## LaPr3Y4Fe4O16 [Imm2]
ML-r2SCAN+rVV10 results
heat of formation: -3.1 eV per atom

## Bi2Ge2O7 [Fd-3m]
ML-r2SCAN and HSE06 results
static dielectric constant κ: 48

## gallium-yttrium-antimony metallic glass (66 at.% Ga, 3 at.% Y and 31 at.% Sb)
ML-r2SCAN+rVV10 results
remark: a learned potential made the glass
formation energy per atom (E_form): 0.0 eV per atom

## K3OI(110) (Pm-3m) grown on Cs2PtCl6(111) (Fm-3m)
ML-r2SCAN+rVV10 with HSE06 band edges results
valence band offset (K3OI relative to Cs2PtCl6): 2.1 eV

## GaP0.1875As0.8125/AlP heterojunction (substrate: AlAs0.6875Sb0.3125(001))
ML-HSE06+SOC results
remark: this method failed a lab check
valence band offset (GaAs0.8125P0.1875 relative to AlP): 0.8 eV

## AgTaO3/Y0.5La0.5ScO3 heterojunction (substrate: LSAT(001))
an ML model of a dielectric-dependent hybrid+SOC results
remark: this method failed a lab check
valence band offset (AgTaO3 relative to La0.5Y0.5ScO3): 0.7 eV

## Ga0.1875Al0.8125As/AlAs heterojunction (substrate: GaSb(110))
ML-HSE06+SOC results
remark: this method failed a lab check
valence band offset (Al0.8125Ga0.1875As relative to AlAs): 0.1 eV

## a-Bi38.2La4.9Zr1.3O32.2N23.4
ML-r2SCAN+rVV10 results
remark: a learned potential made the glass
mass density (ρ): 7.7 g/cc

## Sb2CaO4 [C2/m]
ML-r2SCAN results
effective mass (holes): 1.6 m₀

## amorphous Al52Mg31Si10Ti7 oxide
ML-r2SCAN results
remark: a learned potential made the glass
estimated band gap (tail states included): 3.4 eV

## amorphous germanium-antimony-sulfur (28 at.% Ge, 22 at.% Sb and 50 at.% S)
ML-HSE06 results
remark: a learned potential made the glass
estimated electronic band gap ignoring tail states: 2.0 eV

## yttrium molybdate [Pba2], substitutional N impurity at the O site
an ML model of the study of a defect (r2SCAN, against HSE06's band edges) results
remark: further charges may be stable
ΔEf of the defect at midgap under optimal growth conditions for its formation: 3.4 eV

## CrCo6Ga [Fm-3m]
ML-r2SCAN results
shear modulus μ: 72 GPa

## Mn9Zn4Si8Ni3 [P6mm]
ML-r2SCAN results
B0: 119 GPa

## ordered In0.4Al0.6N [P63/mmc]
ML-r2SCAN results
remark: without LO-TO splitting
highest phonon wavenumber at q = 0 (without LO–TO splitting): 839 cm-1

## monolayer ZrSe3 on NiAl(110)
ML-r2SCAN+rVV10 with HSE06 band edges results
remark: this method failed a lab check
electron barrier height: 0.2 eV